Estimated by a model fitted to DFT

surrogate r2SCAN+rVV10 predicts that a film of Sr2NI(10-14) on LaScO3(111) has a W_sep of 0.96 J/m^2.
surrogate r2SCAN+rVV10 gives R-3m PtCoO2(01-12) on P-3m1 SnS2(0001) (remark: this method failed a lab check: work of separation) a W_sep of 0.76 J/m^2.
surrogate r2SCAN+rVV10 predicts that a film of ScB2(11-20) on DyCl3(010) (remark: this method failed a lab check: work of separation) has a W_sep of 0.81 J/m^2.
surrogate r2SCAN+rVV10 predicts that a film of YbHg(110) on NbB2(10-11) has a W_sep of 2.3 J/m^2.
surrogate r2SCAN+rVV10 gives a film of LaRu2(110) on Cu3NbSe4(110) (remark: this method failed a lab check: work of separation) a W_sep of 2.37 J/m^2.
surrogate r2SCAN+rVV10 gives the Hf(0001)/ZnO(11−20) interface (remark: this method failed a lab check: a work of adhesion's change between two substrates) a W_sep of 3.84 J/m^2.
surrogate r2SCAN+rVV10 predicts that a film of MoP2(111) on MoSe2(0001) (remark: this method failed a lab check: work of separation) has a W_sep of 0.45 J/m^2.
surrogate r2SCAN+rVV10 predicts that Cmcm InVO4(010) on I-42d AgInS2(101) has a W_sep of 0.67 J/m^2.